In0.125Ga0.875P/AlAs on AlP0.875Sb0.125(110) by ML-HSE06 + spin-orbit coupling => predicted bandgap of the second layer 1.7 eV
As2 Ni1 Ti1 in #129 by ML-r2SCAN meta-GGA => interband part of Im ε(ω) at a photon energy of 1.5 eV 34